Formula & Space group & Method & Calculated density [g/cm³] \\
\hline
Rb2LiKBr4 & Cmcm & ML-r2SCAN+rVV10 & 3.17 \\